## interface of Si0.96875Ge0.03125 with Si0.25Ge0.75, pseudomorphic on GaAs(110)
ML-HSE06 + spin-orbit coupling results
remark: this method failed a lab check
VBO (Si0.96875Ge0.03125 − Si0.25Ge0.75): -0.40 eV

## MgS/In0.1875Ga0.8125As on GaAs(001)
ML-HSE06 + spin-orbit coupling results
remark: this method failed a lab check
VBO (MgS − In0.1875Ga0.8125As): -2.45 eV

## In0.5625Al0.4375P/Hg0.0625Cd0.9375Se on GaAs(001)
ML-HSE06 + spin-orbit coupling results
remark: this method failed a lab check
VBO (In0.5625Al0.4375P − Hg0.0625Cd0.9375Se): -0.12 eV

## interface of In0.0625Al0.9375N with Cd0.25Zn0.75O, pseudomorphic on Al0.5625Ga0.4375N(0001)
ML-HSE06 + spin-orbit coupling results
remark: this method failed a lab check
VBO (In0.0625Al0.9375N − Cd0.25Zn0.75O): -0.82 eV

## interface of In0.3125Ga0.6875As0.9375Sb0.0625 with In0.875Ga0.125As0.3125P0.6875, pseudomorphic on InP(001)
ML-HSE06 + spin-orbit coupling results
remark: this method failed a lab check
VBO (In0.3125Ga0.6875As0.9375Sb0.0625 − In0.875Ga0.125As0.3125P0.6875): 0.38 eV

## interface of CdSe with GaAs0.125Sb0.875, pseudomorphic on InAs(110)
ML-HSE06 + spin-orbit coupling results
remark: this method failed a lab check
VBO (CdSe − GaAs0.125Sb0.875): -1.44 eV

## interface of InP with In0.25Al0.75As0.1875Sb0.8125, pseudomorphic on GaSb(001)
ML-HSE06 + spin-orbit coupling results
remark: this method failed a lab check
VBO (InP − In0.25Al0.75As0.1875Sb0.8125): -0.49 eV

## interface of AlAs0.625P0.375 with In0.5Al0.1875Ga0.3125P, pseudomorphic on GaAs(001)
ML-HSE06 + spin-orbit coupling results
remark: this method failed a lab check
VBO (AlAs0.625P0.375 − In0.5Al0.1875Ga0.3125P): -0.09 eV

## interface of In0.125Ga0.875As with AlAs0.1875P0.8125, pseudomorphic on GaAs(001)
ML-HSE06 + spin-orbit coupling results
remark: this method failed a lab check
VBO (In0.125Ga0.875As − AlAs0.1875P0.8125): 0.89 eV

## interface of Al0.125Ga0.875As with In0.6875Al0.3125As, pseudomorphic on Al0.75Ga0.25As(110)
ML-HSE06 + spin-orbit coupling results
remark: this method failed a lab check
VBO (Al0.125Ga0.875As − In0.6875Al0.3125As): -0.22 eV

## interface of Si0.9375Ge0.0625 with AlAs0.125P0.875, pseudomorphic on Si0.5Ge0.5(001)
ML-HSE06 + spin-orbit coupling results
remark: this method failed a lab check
VBO (Si0.9375Ge0.0625 − AlAs0.125P0.875): 0.71 eV

## interface of In0.375Ga0.625As0.75P0.25 with AlP0.875Sb0.125, pseudomorphic on Al0.9375Ga0.0625As(001)
ML-HSE06 + spin-orbit coupling results
remark: this method failed a lab check
VBO (In0.375Ga0.625As0.75P0.25 − AlP0.875Sb0.125): 0.52 eV

## interface of In0.5625Al0.0625Ga0.375As with Hg0.375Cd0.375Mg0.25S0.625Se0.375, pseudomorphic on InP(001)
ML-HSE06 + spin-orbit coupling results
remark: this method failed a lab check
VBO (In0.5625Al0.0625Ga0.375As − Hg0.375Cd0.375Mg0.25S0.625Se0.375): 0.94 eV

## interface of Al0.6875Ga0.3125As0.375Sb0.625 with Al0.0625Ga0.9375As0.125Sb0.875, pseudomorphic on GaAs(001)
ML-HSE06 + spin-orbit coupling results
remark: this method failed a lab check
VBO (Al0.6875Ga0.3125As0.375Sb0.625 − Al0.0625Ga0.9375As0.125Sb0.875): -0.52 eV

## interface of GaAs0.5625Sb0.4375 with Al0.25Ga0.75As0.5Sb0.5, pseudomorphic on GaSb(001)
ML-HSE06 + spin-orbit coupling results
remark: this method failed a lab check
VBO (GaAs0.5625Sb0.4375 − Al0.25Ga0.75As0.5Sb0.5): 0.12 eV

## interface of Al0.25Ga0.75As with In0.3125Al0.6875P, pseudomorphic on InP(001)
ML-HSE06 + spin-orbit coupling results
remark: this method failed a lab check
VBO (Al0.25Ga0.75As − In0.3125Al0.6875P): 0.58 eV

## interface of In0.1875Al0.1875Ga0.625N with Mg0.0625Cd0.125Zn0.8125O, pseudomorphic on ZnO(10−10)
ML-HSE06 + spin-orbit coupling results
remark: this method failed a lab check
VBO (In0.1875Al0.1875Ga0.625N − Mg0.0625Cd0.125Zn0.8125O): -0.04 eV

## interface of In0.5625Ga0.4375As with In0.3125Al0.625Ga0.0625As, pseudomorphic on AlAs(001)
ML-HSE06 + spin-orbit coupling results
remark: this method failed a lab check
VBO (In0.5625Ga0.4375As − In0.3125Al0.625Ga0.0625As): 0.41 eV

## interface of InAs0.0625P0.9375 with Al0.25Ga0.75As0.375P0.625, pseudomorphic on GaAs(001)
ML-HSE06 + spin-orbit coupling results
remark: this method failed a lab check
VBO (InAs0.0625P0.9375 − Al0.25Ga0.75As0.375P0.625): 0.07 eV

## interface of In0.125Ga0.875As0.8125P0.1875 with Al0.4375Ga0.5625As0.8125P0.1875, pseudomorphic on InP(110)
ML-HSE06 + spin-orbit coupling results
remark: this method failed a lab check
VBO (In0.125Ga0.875As0.8125P0.1875 − Al0.4375Ga0.5625As0.8125P0.1875): 0.20 eV

## interface of InAs with In0.6875Al0.3125As0.1875Sb0.8125, pseudomorphic on GaSb(001)
ML-HSE06 + spin-orbit coupling results
remark: this method failed a lab check
VBO (InAs − In0.6875Al0.3125As0.1875Sb0.8125): -0.56 eV

## interface of Ge0.90625Sn0.09375 with Si0.3125Ge0.6875, pseudomorphic on Ge(001)
ML-HSE06 + spin-orbit coupling results
remark: this method failed a lab check
VBO (Ge0.90625Sn0.09375 − Si0.3125Ge0.6875): 0.39 eV

## interface of AlAs0.0625Sb0.9375 with In0.25Al0.75P, pseudomorphic on GaAs(001)
ML-HSE06 + spin-orbit coupling results
remark: this method failed a lab check
VBO (AlAs0.0625Sb0.9375 − In0.25Al0.75P): 1.49 eV

## interface of GaSb with Al0.6875Ga0.3125As0.4375Sb0.5625, pseudomorphic on GaSb(001)
ML-HSE06 + spin-orbit coupling results
remark: this method failed a lab check
VBO (GaSb − Al0.6875Ga0.3125As0.4375Sb0.5625): 0.42 eV

## interface of In0.25Ga0.75As0.3125Sb0.6875 with AlSb, pseudomorphic on InP(001)
ML-HSE06 + spin-orbit coupling results
remark: this method failed a lab check
VBO (In0.25Ga0.75As0.3125Sb0.6875 − AlSb): 0.28 eV

## interface of Ge0.90625Sn0.09375 with In0.5625Al0.25Ga0.1875P, pseudomorphic on Si0.5Ge0.5(001)
ML-HSE06 + spin-orbit coupling results
remark: this method failed a lab check
VBO (Ge0.90625Sn0.09375 − In0.5625Al0.25Ga0.1875P): 1.32 eV

## In0.125Ga0.875Sb/Hg0.375Mg0.625S on InP(001)
ML-HSE06 + spin-orbit coupling results
remark: this method failed a lab check
VBO (In0.125Ga0.875Sb − Hg0.375Mg0.625S): 2.20 eV

## interface of Zn0.5625Cd0.4375S with In0.625Al0.375As0.375P0.625, pseudomorphic on GaAs(001)
ML-HSE06 + spin-orbit coupling results
remark: this method failed a lab check
VBO (Zn0.5625Cd0.4375S − In0.625Al0.375As0.375P0.625): -1.14 eV

## interface of Al0.1875Ga0.8125N with Mg0.375Zn0.625O, pseudomorphic on GaN(0001)
ML-HSE06 + spin-orbit coupling results
remark: this method failed a lab check
VBO (Al0.1875Ga0.8125N − Mg0.375Zn0.625O): 0.13 eV

## interface of Si0.28125Ge0.71875 with Si0.3125Ge0.6875, pseudomorphic on Si0.5Ge0.5(001)
ML-HSE06 + spin-orbit coupling results
remark: this method failed a lab check
VBO (Si0.28125Ge0.71875 − Si0.3125Ge0.6875): 0.03 eV

## CdS0.25Se0.5625Te0.1875/Zn0.4375Cd0.3125Mg0.25Se0.625Te0.375 on InP(001)
ML-HSE06 + spin-orbit coupling results
remark: this method failed a lab check
VBO (CdS0.25Se0.5625Te0.1875 − Zn0.4375Cd0.3125Mg0.25Se0.625Te0.375): -0.09 eV

## interface of Al0.3125Ga0.6875As with In0.0625Ga0.9375P0.6875Sb0.3125, pseudomorphic on AlAs0.5P0.5(001)
ML-HSE06 + spin-orbit coupling results
remark: this method failed a lab check
VBO (Al0.3125Ga0.6875As − In0.0625Ga0.9375P0.6875Sb0.3125): -0.43 eV